Estimates from a network trained on simulations for possibly hypothetical materials (not simulated directly)

Calculations on a substitutional Se impurity at the Br site in Nb3SIBr6 (P3m1) with an ML model of the study of a defect (r²SCAN+rVV10, against HSE06's band edges, with one trapped carrier's self-interaction removed) (remark: further charges may be stable) yield a defect formation energy E_f (EF at midgap, most favorable chemical potentials) of 0.5 eV.